Machine-learning estimates, not calculations

| formula | functional | remark | work per unit area to separate the interface into two free surfaces [J/m^2] |
|---|---|---|---|
| R-3m Bi(01-12) on P21/c HfO2(11-1) | ML-estimated r²SCAN+rVV10 | this method failed a lab check: work of separation | 0.44 |
| ZrRh3(100) (Pm-3m)/PbSe(100) (Fm-3m) interface | ML-estimated r²SCAN+rVV10 | this method failed a lab check: work of separation | 2.3 |
| BaZnOS(010) (Cmcm)/Cu2S(101) (P43212) interface | ML-estimated r²SCAN+rVV10 | - | 0.55 |
| Pm-3m ZrIr3(100) on P42/mnm SnO2(100) | ML-estimated r²SCAN+rVV10 | this method failed a lab check: work of separation | 3.01 |